Output of a DFT surrogate for possibly hypothetical materials.

According to ML-r²SCAN+rVV10, monoclinic sodium manganese chromium selenide (Na2MnCr2Se6) (C2/m) has an effective mass of electrons of 1.33 m0.

According to ML-r²SCAN+U, orthorhombic barium neodymium nickel oxide (BaNd2NiO5) (Immm) has an effective mass of electrons of 0.79 m0.

At the ML-DFT-r2SCAN level, monoclinic C20H13NO2 (P21) shows an effective mass of electrons of 6.9 m0.

At the ML-DFT-r2SCAN level, orthorhombic KNH2SO3 (Pnma) shows an effective mass of electrons of 0.54 m0.

At the ML-r²SCAN+rVV10 level, monoclinic Tl2TcBr4Cl2 (C2/m) shows an effective mass of electrons of 2.18 m0.

At the ML-DFT-r2SCAN level, rhombohedral Sr4N2BrI (R-3m) shows an effective mass of electrons of 0.54 m0.

According to ML-r²SCAN+rVV10, orthorhombic thallium sulfide (Tl2S3) (Cmc21) has an effective mass of electrons of 0.36 m0.

At the ML-r²SCAN+rVV10 level, Si28H40NiS2V2 (P-1) shows an effective mass of electrons of 6.7 m0.

At the ML-r²SCAN+rVV10 level, rhombohedral barium strontium antimonide (Ba8SrSb6) (R-3) shows an effective mass of electrons of 0.52 m0.

According to ML-DFT-r2SCAN, monoclinic strontium beryllium chloride (SrBeCl4) (Pm) has an effective mass of electrons of 0.48 m0.

At the ML-DFT-r2SCAN level, Gd2Au5F21 (P2/c) shows an effective mass of electrons of 5.5 m0.

At the ML-r²SCAN+rVV10 level, N8H8B2F4 (P1) shows an effective mass of electrons of 3.9 m0.